At the ML-r2SCAN+rVV10 with HSE06 band edges level, a NaCl(100)/ScVO4(100) stack shows a valence band step from ScVO4 to NaCl of 0.5 eV.

At the ML-r2SCAN+rVV10 with HSE06 band edges level, a NiWO4(120)/SrTe(100) stack shows a valence band step from SrTe to NiWO4 of -2.6 eV.

According to ML-r2SCAN+rVV10 with HSE06 band edges, P-4m2 Ga2AsP(100) [zincblende (110)] on R-3 CaPtF6(01-12) has a valence band step from CaPtF6 to Ga2AsP of 3.6 eV.

According to ML-r2SCAN+rVV10 with HSE06 band edges, a monoclinic ZrO2(11-1)/CaS(100) stack has a valence band step from CaS to ZrO2 of -1.9 eV.

At the ML-r2SCAN+rVV10 with HSE06 band edges level, a tetragonal HfO2(100)/La2Hf2O7(110) stack shows a valence band step from La2Hf2O7 to HfO2 of 0.2 eV.

According to ML-r2SCAN+rVV10 with HSE06 band edges, F-43m BP(110) on P312 SrGeTeO6(0001) has a valence band step from SrGeTeO6 to BP of 0.1 eV.

At the ML-r2SCAN+rVV10 with HSE06 band edges level, a Sr2PdO3(001)/BaTe2(100) stack shows a valence band step from BaTe2 to Sr2PdO3 of -1.1 eV.

At the ML-r2SCAN+rVV10 with HSE06 band edges level, a Ba3As14(010)/ZnSe(110) stack shows a valence band step from ZnSe to Ba3As14 of 0.3 eV.

At the ML-r2SCAN+rVV10 with HSE06 band edges level, I4/mcm RbN3(001) on P42/mnm NiF2(100), fit 3 shows a valence band step from NiF2 to RbN3 of 1.5 eV.

According to ML-r2SCAN+rVV10 with HSE06 band edges, a Sr2ZnN2(001)/CdTe(100) stack has a valence band step from CdTe to Sr2ZnN2 of 0.8 eV.

According to ML-r2SCAN+rVV10 with HSE06 band edges, a Bi2Se3(0001)/Rb2Te(111) stack has a valence band step from Rb2Te to Bi2Se3 of -0.9 eV.

At the ML-r2SCAN+rVV10 with HSE06 band edges level, a BeO(11-20)/PbTi3O7(001) stack shows a valence band step from PbTi3O7 to BeO of -1.4 eV.